{"compound": "ZnTe(110) [F-43m]/Bi2Sn2O7(110) [Fd-3m] stack", "method": "ML-r²SCAN+rVV10 with HSE06 band edges", "valence band offset ΔEv (positive if lower in Bi2Sn2O7) [eV]": 2.2}